Datasheet — Sr2Al2AsClO7
ML-estimated fundamental band gap ........ 5.33 electronvolts
Datasheet — Fe3Ba4FO8
ML-estimated fundamental band gap ........ 2.97 electronvolts